Values estimated by a neural network.

ML-r2SCAN+rVV10 gives NbSe2(0001)/cubic TaN(100), lattice match 2 (remark: this method failed a lab check) a work of separation (WoS) of 1.67 J m⁻².
ML-HSE06 + SOC predicts that In0.875Ga0.125As/In0.1875Al0.8125As0.8125Sb0.1875 on InSb(001) (remark: this method failed a lab check) has a VBM of In0.875Ga0.125As relative to In0.1875Al0.8125As0.8125Sb0.1875 of 0.06 eV.
ML-DFT-r2SCAN predicts that BiSc3N in Cmcm, #63 has a plasma frequency ωp of 2.79 eV.
ML-DFT-r2SCAN gives amorphous Si84Mg16 oxide (remark: a learned potential made the glass) an estimated band gap including tail states of 4.64 eV.